Estimates, from a fitted model

# ML-estimated bulk modulus [GPa]; ML-estimated isotropic shear modulus [GPa]; ML-estimated highest phonon frequency [cm-1]; ML-estimated formation enthalpy [eV/atom]
Yb0.92Er0.08B4 178 103 1162 -0.56
Gd2Zn2Si2O9 131 57 949 -3.11
Cl9Fe2Tl4 18.8 7.8 302 -1.14
H9MgRe 23.9 15.9 2242 -0.07
BaCuC2O6 49.7 22.5 1585 -1.91
HfCu3 135 47.8 213 -0.17
Er2Zr4Sb6O 93 52 309 -1.22
Hf3NiFe8 157 78 322 -0.26
V0.92Ta0.08 171 44.1 313 -0.06
Eu2Se4O11 38.7 20.7 881 -1.75
Cr2Nd2O7Br2 [C2/m] 72 33.7 783 -2.62
EuV4PO14 77 34.3 1157 -2.63
W3Co3Se 209 81 329 -0.11
Ni5Ta4Al6O24 191 98 878 -2.76
Sn0.96Ba0.04O2 201 95 785 -2.03
Sb1.92P0.08Te3 34.9 17.7 189 -0.12